ML estimates for known or invented materials (not calculations):

According to ML-r2SCAN+U+rVV10 and HSE06, C4H20CaN2O10S2 (P-1, #2) has a high-frequency dielectric constant ε∞ of 2.38. According to ML-r2SCAN and HSE06, Hf6N18NiTh4Ti3 (P-1, #2) has a high-frequency dielectric constant ε∞ of 9.0. At the ML-DFT-r2SCAN level, CrCs4Li4O16W3 (P-43m, #215) shows a high-frequency dielectric constant ε∞ (r2SCAN) of 2.46. According to ML-DFT-r2SCAN, Br2Ca6IN3 (P-3m1, #164) has a high-frequency dielectric constant ε∞ (r2SCAN) of 4.73. According to ML-DFT-r2SCAN, OSc2Se2 (C2/m, #12) has a high-frequency dielectric constant ε∞ (r2SCAN) of 7.18. According to ML-DFT-r2SCAN, CK2O3 (Ibca, #73) has a high-frequency dielectric constant ε∞ of 2.28. According to ML-r2SCAN and r2SCAN+rVV10, Ge7HfS8Te24 (R3, #146) has a high-frequency dielectric constant ε∞ of 13.5. According to ML-DFT-HSE06, AcInO6Te (P-31c, #163) has a high-frequency dielectric constant ε∞ of 3.42. According to ML-r2SCAN+U and HSE06, CrKP4Te12 (C2/m, #12) has a high-frequency dielectric constant ε∞ of 10.3. According to ML-DFT-HSE06, CuNa3Te2 (Ibam, #72) has a high-frequency dielectric constant ε∞ of 5.04. At the ML-DFT-r2SCAN level, C13H8Br3CuN2O (Pc) shows a high-frequency dielectric constant ε∞ (r2SCAN) of 3.71. According to ML-DFT-r2SCAN, SrCaSiAsH2 (P21) has a high-frequency dielectric constant ε∞ (r2SCAN) of 7.46.